Estimated by a model fitted to DFT

Q: What does ML-estimated DFT-HSE06 give for Cl incorporated on the O sublattice paired with As incorporated on the O sublattice in alpha-Al₂O₃ (R3̄c, rhombohedral) (remark: shallow levels aren't counted)?
A: The trap depth E_c − E_t (3+/2+) is 6.67 eV.